Properties predicted by machine learning for known or invented materials:

amorphous Si₁₉Ga₃Se₄₉Te₂₉ by ML-r2SCAN+D3 (remark: a learned potential made the glass) → energy of formation per atom -0.20 eV atom⁻¹
amorphous Ge25Se64Te11 by ML-r2SCAN+D3 (remark: a learned potential made the glass) → energy of formation per atom -0.12 eV atom⁻¹
amorphous Ge52Al48 oxynitride with 17% N by ML-r2SCAN (remark: a learned potential made the glass) → energy of formation per atom -2.26 eV atom⁻¹
amorphous As16Se74S10 by ML-r2SCAN+D3 (remark: a learned potential made the glass) → energy of formation per atom 0.06 eV atom⁻¹
amorphous Si63Al32Ti5 oxynitride with 38% N by ML-r2SCAN (remark: a learned potential made the glass) → energy of formation per atom -2.20 eV atom⁻¹
amorphous Ge34Si2Se64 by ML-r2SCAN+D3 (remark: a learned potential made the glass) → energy of formation per atom -0.19 eV atom⁻¹
amorphous Sb23B12Se65 by ML-r2SCAN+D3 (remark: a learned potential made the glass) → energy of formation per atom -0.24 eV atom⁻¹
amorphous Ge₄₈Ga₁₁Si₉Te₃₂ by ML-r2SCAN+D3 (remark: a learned potential made the glass) → energy of formation per atom -0.03 eV atom⁻¹
amorphous Ge₇S₆₄Se₂₉ by ML-r2SCAN+D3 (remark: a learned potential made the glass) → energy of formation per atom 0.01 eV atom⁻¹
amorphous Si₀.₈₆Sc₀.₁₄O₁.₃₅₆N₀.₃₈₃ by ML-r2SCAN (remark: a learned potential made the glass) → energy of formation per atom -2.53 eV atom⁻¹
amorphous Ge₃₁As₁₅Se₅₄ by ML-r2SCAN+D3 (remark: a learned potential made the glass) → energy of formation per atom -0.11 eV atom⁻¹
amorphous Si₀.₅₉Al₀.₄₁O₁.₀₃₂N₀.₅₀₈ by ML-r2SCAN (remark: a learned potential made the glass) → energy of formation per atom -2.29 eV atom⁻¹
amorphous B₀.₈₆Y₀.₁₄O₁.₂₆₅N₀.₁₅₆ by ML-r2SCAN (remark: a learned potential made the glass) → energy of formation per atom -2.61 eV atom⁻¹
amorphous Si56Ru40La4 oxide by ML-r2SCAN (remark: a learned potential made the glass) → energy of formation per atom -2.50 eV atom⁻¹
amorphous 62Y₂O₃–22Al₂O₃–16Ga₂O₃ (mol%) by ML-r2SCAN (remark: a learned potential made the glass) → energy of formation per atom -3.33 eV atom⁻¹
amorphous 42.4Y₂O₃–16.1Ta₂O₅–30.5SiO₂–11La₂O₃ (mol%) by ML-r2SCAN (remark: a learned potential made the glass) → energy of formation per atom -3.46 eV atom⁻¹